Estimated by a model fitted to DFT

{"compound": "Co2MnGe(111)/ScPt3(100) stack", "method": "ML-predicted r2SCAN+rVV10", "ideal work of separation (W_sep) [J/m^2]": 4.51}
{"compound": "Cmcm Pd3Te2(010) on Cmcm LaRh(010)", "method": "ML-predicted r2SCAN+rVV10", "ideal work of separation (W_sep) [J/m^2]": 2.23}